Surrogate-model predictions (not calculations).

Formula  Space group  Case  Theory  Remark  Result
cubic germanium(IV) nitride  Fd-3m, no. 227  carbon replacing nitrogen  ML-r2SCAN with HSE06 band edges  further charges may be stable  trap level E_t − E_v (0/−1) 1.29 eV
amorphous Zn–As–P–Se (9 at.% Zn, 19 at.% As, 11 at.% P and 61 at.% Se)  -  -  ML-r2SCAN+rVV10  a learned potential made the glass  mass density (ρ) 4.25 g cm⁻³
InxGa1−xP (x = 0.25)–InxAl1−xAs (x = 0.5625) heterointerface, strained to GaAs (001)  -  -  ML-HSE06 + SOC  this method failed a lab check  valence-band edge of In0.25Ga0.75P above that of In0.5625Al0.4375As -0.34 eV
YHf3Ir2  Pmc21  (010) surface  an ML model of the study of adsorption in HSE06 (starting from r2SCAN+rVV10's structures)  -  ΔE_H* (HSE06) -1.04 eV
scandium trialuminide (111) on germanium dioxide (0001) (quartz type)  -  -  ML-r2SCAN+rVV10  this method failed a lab check  interface separation energy 0.81 J m-2
amorphous Si–Sb–Se (89 at.% Si, 3 at.% Sb and 8 at.% Se)  -  -  ML-r2SCAN+rVV10  a learned potential made the glass  mass density (ρ) 3.43 g cm⁻³
monoclinic Na3Te6TiY2  C2/m, no. 12  -  ML-r2SCAN+rVV10  -  effective hole mass 5.2 m0
rhombohedral CrMn2N  R-3m, no. 166  -  ML-DFT-r2SCAN  -  ħω_p 2.80 eV
orthorhombic Ba4Mg3O10  Cmce, no. 64  -  ML-DFT-HSE06  -  predicted bandgap energy 4.33 eV
rhombohedral AsInMg2Te2(11-20)  R3m, no. 160  -  ML-r2SCAN+rVV10  -  E_vac − E_VBM 5.55 eV
CsGaP2  P-421m  -  ML-DFT-r2SCAN  -  r2SCAN high-frequency relative permittivity 6.83
orthorhombic Bi2CaSe4  Cmcm, no. 63  -  ML-r2SCAN+rVV10  -  effective mass of electrons 0.238 m0
rhombohedral Ag2I6O18Pd  R-3, no. 148  -  ML-DFT-r2SCAN  -  effective hole mass 11.4 m0
CoFeCrO4  P4122  neutral Co vacancy, Co-rich  ML-r2SCAN+U  -  energy of formation 3.26 eV
tetragonal GaN2Ti(211)  P4/mmm, no. 123  -  ML-RPBE  -  RPBE adsorption energy of CO -0.66 eV
In0.5Ga0.5As0.5625P0.4375–AlAs0.75P0.125N0.125 heterointerface, strained to GaAs (001)  -  -  ML-HSE06 + SOC  this method failed a lab check  conduction-band edge of AlAs0.75P0.125N0.125 above that of In0.5Ga0.5As0.5625P0.4375 0.17 eV
tetragonal AlBiNi2Zr2(101)  I-42d, no. 122  -  an ML model of the study of adsorption in HSE06+D4 (starting from r2SCAN's structures)  -  HSE06-D4 E_ad of F -2.44 eV
triclinic Co3CrF24SbTi3  P-1, no. 2  -  ML-r2SCAN+U  -  predicted bandgap energy 1.22 eV
Gd7Ti5O20  P1  (201) surface  ML-DFT-r2SCAN  -  E_surf 1.10 J m-2
trigonal tellurium  P3121, no. 152  substitutional fluorine impurity  ML-DFT-HSE06  further charges may be stable  trap level E_t − E_v (+1/0) 0.20 eV
CuAu(101) on Hf-ended orthorhombic perovskite-structured strontium hafnate (010)  -  -  ML-r2SCAN+rVV10  this method failed a lab check  interface separation energy 1.13 J m-2
3C-elemental silver  -  dilute Sc impurity  ML-DFT-r2SCAN  -  solution energy referenced to the solute's elemental chemical potential -0.50 eV
RuAl(110) on Cu2O(111) (cuprite structure)  -  -  ML-r2SCAN+rVV10  this method failed a lab check  interface separation energy 2.57 J m-2
tetragonal ordered Sr0.5Ca0.5Te0.5Se0.5  P4/nmm, no. 129  vacant selenium site, in the growth that favours it most  ML-r2SCAN with HSE06 band edges  further charges may be stable  formation energy with the Fermi level at midgap -0.23 eV